Estimated by a model fitted to DFT

compound  space group  case  functional  result
cassiterite (SnO2)  -  silicon substituting for tin paired with a Zr_Sn substitution  estimated HSE06  complex binding energy for total charge 0 0.17 eV
wurtzite GaN  -  complex of substitutional C on the N sublattice and a N interstitial  ML-predicted HSE06  energy lowering upon pairing, C_N(-1) + N_i(0) → C_N–N_i(-1) 0.4 eV
InGaZnO4  P2/m  B substituting for Ga next to an empty Zn lattice site, an ordered alloy  ML-estimated HSE06  complex binding energy for total charge +2 0.52 eV
MgO  Fm-3m  C at an O site next to a Cl atom at an interstitial site  ML-HSE06  binding energy (attraction positive) for C_O(0) + Cl_i(0) → C_O–Cl_i(0) 2.17 eV
2H-AlN  -  Cd_Al-O_N pair  ML-HSE06  complex binding energy for total charge -2 0.39 eV
zinc-blende GaAs  F-43m  Ca_Ga substitutional defect immediately neighbouring Mg at a site normally held by Ga  ML-predicted HSE06  binding energy (attraction positive) for Ca_Ga(-1) + Mg_Ga(-1) + h⁺ → Ca_Ga–Mg_Ga(-1) -0.01 eV
cubic BAs  -  Sn occupying one B site adjacent to substitutional Hf on the B site  ML-predicted HSE06  fixed-charge binding energy (q = 0) -0.34 eV
4H-SiC  P63mc  substitutional Au on the Si sublattice next to a vacancy on the Si site  ML-predicted HSE06  binding energy (positive if they attract) (between neutral defects) 1.18 eV
polar orthorhombic HfO2  -  N on the O sublattice paired with Ba on the Hf sublattice at nearest-neighbour distance  ML-predicted HSE06  binding energy for Ba_Hf(0) + N_O(+3) → Ba_Hf–N_O(+3) 2.75 eV
beta-Si3N4  P63/m  nearest-neighbor pair of a vacancy on the N site and substitutional In on the Si sublattice  surrogate HSE06  energy gain upon In_Si(-1) + v_N(0) → In_Si–v_N(-1) 1.77 eV
monoclinic ZrO2  -  nearest-neighbour configuration of one Cl atom in place of a host O atom and one Te atom in place of a host O atom  ML-predicted HSE06  binding energy (attraction positive) for Cl_O(+1) + Te_O(+4) → Cl_O–Te_O(+5) 0.19 eV
alpha-Al2O3  -  1NN complex of the Sn_Al substitutional defect with a single Ga atom replacing Al  surrogate HSE06  equilibrium binding energy at mid-gap 0.03 eV
zinc-blende CdTe  F-43m  Na on Cd's site next to interstitial Cr  ML-estimated HSE06  reaction energy gain for Na_Cd(-1) + Cr_i(+1) → Na_Cd–Cr_i(0) 0.53 eV
diamond  -  interstitial O beside a Ga_C substitution  ML-HSE06  binding energy (positive if they attract) (Fermi level at mid-gap) 0.47 eV
wurtzite BeO  -  one Si atom in place of a host Be atom with interstitial Fe as its nearest neighbour  surrogate HSE06  energy gain upon Si_Be(-2) + Fe_i(-2) → Si_Be–Fe_i(-4) 1.32 eV
tetragonal SrTiO3  -  As at an O site next to Na in place of one Sr atom  surrogate HSE06  stabilization energy of the pair in As_O(+7) + Na_Sr(-1) → As_O–Na_Sr(+6) 0.9 eV
hexagonal BN  -  B on N's site next to Sn on B's site  ML-HSE06  binding energy of the +1 complex 1.73 eV
wurtzite ZnO  -  substitutional Si on the Zn sublattice paired with a Fe_i interstitial  surrogate HSE06  binding energy in the neutral charge state -0.15 eV
zircon-type ZrSiO4  -  interstitial Co beside substitutional Mo on the Zr sublattice  estimated HSE06  binding energy associated with Mo_Zr(+1) + Co_i(+2) → Mo_Zr–Co_i(+3) -0.45 eV
bixbyite In2O3  -  As_In-Zr_In pair  ML-predicted HSE06  binding energy in the neutral charge state 0.26 eV
hexagonal La2O3  -  Zn on La's site next to interstitial Mn  ML-HSE06  binding energy of the neutral pair 3.76 eV
Hf0.5Zr0.5O2 in hafnia's polar orthorhombic form, with Hf and Zr in alternate (001) planes  -  lithium at a zirconium site beside an aluminum atom occupying a zirconium site  ML-HSE06  pair binding energy for a Fermi level at the conduction band's bottom -0.06 eV
HfSiO4  I41/amd  La occupying one Hf site and one Nb atom in place of a host Hf atom side by side  ML-HSE06  equilibrium binding energy at the valence band's top -0.17 eV
bulk 2H-WS2  -  substitutional Lu on the W site directly beside K occupying one W site  estimated HSE06  Fermi-level-dependent binding energy at mid-gap 0.43 eV